Q: What does ML-r²SCAN+rVV10 give for the Zr-Pd-Ag-Au compound ZrPdAgAu (Pmn2₁)?
A: The G is 49 GPa.

Q: What does ML-r2SCAN give for the Mg-Hg compound MgHg₃ (P6₃/mmc)?
A: The bulk modulus K is 47.4 GPa.

Task: estimate the ML-r2SCAN result for a-C₆₆B₂₅O₉ (2.812 g/cc) (remark: a learned potential made the glass).
Answer: static dielectric constant 13.8

Q: What does ML-r²SCAN+rVV10 give for amorphous Zr63Y37 oxide (remark: a learned potential made the glass)?
A: The ΔE_form is -3.75 eV/atom.

Q: What does ML-r²SCAN+rVV10 give for Bi₂S₂AtCl (P2₁)?
A: The me* is 0.37 m0.

Task: estimate the ML-r2SCAN result for Ti₃AlN₄ (titanium aluminum nitride) (Cmcm).
Answer: ΔEf -1.76 eV/atom

Task: estimate the ML-r2SCAN result for BaGe(CoO3)2 (P21/c).
Answer: G 42.0 GPa

Task: estimate the ML-r2SCAN result for SrMg₂(PO₄)₂(0001) (P3̄) (from the bulk band edges).
Answer: E_vac − E_VBM 5.51 eV

Task: estimate the ML-HSE06 result for Al₆MoO₁₂ (aluminum molybdenum oxide) (P3).
Answer: electronic contribution to the dielectric constant 3.73

Task: estimate the ML-r2SCAN result for the neutral Si vacancy in Rb₅Tb₄Si₄O₁₆F (I4̄) (in the silicon-rich limit).
Answer: E_f 13.16 eV

Task: estimate the ML-r2SCAN result for Na₄WO₅ (sodium tungsten oxide) (C2/c).
Answer: electronic contribution to the dielectric constant 3.05

Task: estimate the ML-r²SCAN+rVV10 result for AgCdTeI (Pna2₁).
Answer: G 7.4 GPa

Q: What does ML-r²SCAN+rVV10 give for a-Ta₂O₅-TiO₂-HfO₂ (molar ratio 41.8:42.6:15.6) (remark: a learned potential made the glass)?
A: The density is 6.89 g/cc.

Q: What does ML-r2SCAN give for tin dissolved at low concentration in Pt?
A: The heat of solution with respect to the pure elemental solute is -1.45 eV.

Task: estimate the ML-r2SCAN result for zinc oxide (0001) covered by Nb₃Ir.
Answer: interfacial energy σ -1.14 J/m^2

Task: estimate the ML-r2SCAN result for Na₂Ba₄(O₂)₅(203̄) (C2/m).
Answer: E_vac − E_VBM 3.98 eV